A fitted model's guesses for real and hypothetical materials (not first-principles results)

Task: estimate the ML-HSE06 result for Nd3Re2O9 [P-1] (remark: 4f levels left out).
Answer: predicted band gap with spin-orbit coupling 1.23 eV

Task: estimate the ML-r2SCAN+rVV10 and r2SCAN result for cubic Ag<sub>3</sub>NbS<sub>4</sub> [P-43m, #215].
Answer: largest shear thickness coupling k2 0.9 %

Task: estimate the ML-r2SCAN shifted to the HSE06 gap + SOC result for trigonal RbCaBiBr<sub>6</sub> [P-31c, #163].
Answer: refractive index at 589 nm 2.03

Task: estimate the ML-HSE06 result for orthorhombic MoGaIr [Fdd2, #43].
Answer: volume 14.8 Å³/atom

Q: What does ML-r2SCAN give for triclinic Ba<sub>3</sub>HfTa<sub>4</sub>O<sub>15</sub> [P-1, #2]?
A: The predicted band gap with spin-orbit coupling is 3.51 eV.

Task: estimate the ML-r2SCAN result for hexagonal Y<sub>2</sub>ScAuP [P6<sub>3</sub>mc, #186].
Answer: width of hyperbolic range 0.000 eV

Q: What does ML-r2SCAN give for cubic Ta<sub>2</sub>CaAl [I-43m, #217]?
A: The bulk over shear modulus is 2.32.

Task: estimate the ML-r2SCAN result for rhombohedral Al<sub>2</sub>(HfN<sub>2</sub>)<sub>3</sub> [R-3c, #167].
Answer: elastic constant (C44) 95.6 GPa

Q: What does ML-r2SCAN+rVV10 shifted to the HSE06 gap give for rhombohedral Hg<sub>3</sub>Ga<sub>2</sub>S<sub>6</sub> [R3, #146]?
A: The refractive index at 589 nm (across c) is 2.82.

Q: What does ML-r2SCAN give for triclinic Ni<sub>2</sub>Cu<sub>3</sub>Zn<sub>2</sub> [P-1, #2]?
A: The absorption of a small sphere in water (400 to 700 nm) is 19.6 μm²/μm³.

Task: estimate the ML-r2SCAN+rVV10 with HSE06 band edges result for Ga<sub>In</sub> in tetragonal AgCd<sub>2</sub>InSe<sub>4</sub> [I-42m, #121] (in the growth environment that most promotes this defect) (remark: further charges may be stable).
Answer: formation energy with Fermi level at valence band top (charge +1) 0.54 eV

Task: estimate the ML-r2SCAN + SOC result for Li3SI [R3].
Answer: conduction spin splitting 0.0 meV